# Estimates from a network trained on simulations (not first-principles results)

melt-quenched amorphous Y2O3-ZrO2-Al2O3 (molar ratio 64.3:26.1:9.6); ML-r2SCAN meta-GGA (remark: a learned potential made the glass); low-frequency dielectric constant: 18.5
melt-quenched amorphous Si0.8Zr0.2O1.15N0.57; ML-r2SCAN meta-GGA (remark: a learned potential made the glass); low-frequency dielectric constant: 7.9
melt-quenched amorphous Ga2O3-BaO (molar ratio 69.5:30.5); ML-r2SCAN meta-GGA (remark: a learned potential made the glass); low-frequency dielectric constant: 11.4
melt-quenched amorphous ZrO2-doped SiO2 (3 mol% ZrO2); ML-r2SCAN meta-GGA (remark: a learned potential made the glass); low-frequency dielectric constant: 3.92
melt-quenched amorphous Y2O3-ZrO2-Nb2O5 (molar ratio 52.3:43.8:3.9); ML-r2SCAN meta-GGA (remark: a learned potential made the glass); low-frequency dielectric constant: 20.6
amorphous La41Al40Y13Ti6 oxide; ML-r2SCAN meta-GGA (remark: a learned potential made the glass); low-frequency dielectric constant: 17.6
melt-quenched amorphous Sc2O3-SnO2-SiO2-ZnO (molar ratio 19:35.7:23.8:21.4); ML-r2SCAN meta-GGA (remark: a learned potential made the glass); low-frequency dielectric constant: 13.3
melt-quenched amorphous HfO2-Lu2O3 (molar ratio 84.4:15.6); ML-r2SCAN meta-GGA (remark: a learned potential made the glass); low-frequency dielectric constant: 17.9
melt-quenched amorphous P2O5-SnO2-GeO2 (molar ratio 32.5:53:14.6); ML-r2SCAN meta-GGA (remark: a learned potential made the glass); low-frequency dielectric constant: 8.0
melt-quenched amorphous Se71B24Mg5; ML-r2SCAN meta-GGA (remark: a learned potential made the glass); low-frequency dielectric constant: 7.37
melt-quenched amorphous ZrO2-ZnO (molar ratio 75:25); ML-r2SCAN meta-GGA (remark: a learned potential made the glass); low-frequency dielectric constant: 22.4
melt-quenched amorphous Te51In22Ga18Se9; ML-r2SCAN meta-GGA (remark: a learned potential made the glass); low-frequency dielectric constant: 18.2
amorphous Y47Al24Si17La12 oxide; ML-r2SCAN meta-GGA (remark: a learned potential made the glass); low-frequency dielectric constant: 14.5
melt-quenched amorphous Al0.55Bi0.45O1.15N0.24; ML-r2SCAN meta-GGA (remark: a learned potential made the glass); low-frequency dielectric constant: 16.6
melt-quenched amorphous B2O3-SiO2-ZnO-SnO2 (molar ratio 27.4:30.6:28:14); ML-r2SCAN meta-GGA (remark: a learned potential made the glass); low-frequency dielectric constant: 6.39
melt-quenched amorphous Zr0.58Hf0.3La0.12O1.61N0.22; ML-r2SCAN meta-GGA (remark: a learned potential made the glass); low-frequency dielectric constant: 24.0
melt-quenched amorphous SiO2-Y2O3-B2O3 (molar ratio 78.8:10.9:10.3); ML-r2SCAN meta-GGA (remark: a learned potential made the glass); low-frequency dielectric constant: 5.87
melt-quenched amorphous Se48Ge29As23; ML-r2SCAN meta-GGA (remark: a learned potential made the glass); low-frequency dielectric constant: 12.4
melt-quenched amorphous Ta2O5-BaO-In2O3 (molar ratio 66.7:24.6:8.8); ML-r2SCAN meta-GGA (remark: a learned potential made the glass); low-frequency dielectric constant: 17.6
melt-quenched amorphous Al2O3-ZrO2-TiO2 (molar ratio 86.9:9.3:3.7); ML-r2SCAN meta-GGA (remark: a learned potential made the glass); low-frequency dielectric constant: 9.4
amorphous Ge9S62Te29; ML-r2SCAN meta-GGA (remark: a learned potential made the glass); low-frequency dielectric constant: 12.4
amorphous Sn51Zn46Ta3 oxide; ML-r2SCAN meta-GGA (remark: a learned potential made the glass); low-frequency dielectric constant: 14.9
melt-quenched amorphous La2O3-TiO2-P2O5 (molar ratio 44.2:45:10.9); ML-r2SCAN meta-GGA (remark: a learned potential made the glass); low-frequency dielectric constant: 20.8
melt-quenched amorphous TiO2-ZrO2-WO3-P2O5 (molar ratio 46.2:29.7:21.5:2.6); ML-r2SCAN meta-GGA (remark: a learned potential made the glass); low-frequency dielectric constant: 19.6
melt-quenched amorphous HfO2-B2O3 (molar ratio 78.8:21.2); ML-r2SCAN meta-GGA (remark: a learned potential made the glass); low-frequency dielectric constant: 13.6
melt-quenched amorphous Ga54Se25S21; ML-r2SCAN meta-GGA (remark: a learned potential made the glass); low-frequency dielectric constant: 14.0
melt-quenched amorphous HfO2-Ga2O3-Ta2O5-SiO2 (molar ratio 60.6:18.1:11:10.3); ML-r2SCAN meta-GGA (remark: a learned potential made the glass); low-frequency dielectric constant: 15.0
a-Ta70Li23Sb7; ML-r2SCAN meta-GGA (remark: a learned potential made the glass); low-frequency dielectric constant: 18.1
amorphous Ta58Ba42 oxide; ML-r2SCAN meta-GGA (remark: a learned potential made the glass); low-frequency dielectric constant: 14.3
amorphous Ge68Nb25Si7 oxide; ML-r2SCAN meta-GGA (remark: a learned potential made the glass); low-frequency dielectric constant: 7.7
melt-quenched amorphous HfO2-Y2O3-Nb2O5-La2O3 (molar ratio 82.4:7.6:7.1:2.9); ML-r2SCAN meta-GGA (remark: a learned potential made the glass); low-frequency dielectric constant: 20.3
amorphous Hf63Ni37 oxynitride with 57% N; ML-r2SCAN meta-GGA (remark: a learned potential made the glass); low-frequency dielectric constant: 23.3